# Learned estimates of DFT results for real and hypothetical materials (not first-principles results)

Formula & Symmetry & Method & Formation energy [eV/atom] \\
\hline
Y$_7$Rh$_3$ & P6$_3$mc & ML-r2SCAN & -0.60 \\
AlSb$_3$Pd$_2$O$_{10}$ & P1 & ML-r2SCAN+U+rVV10 & -1.52 \\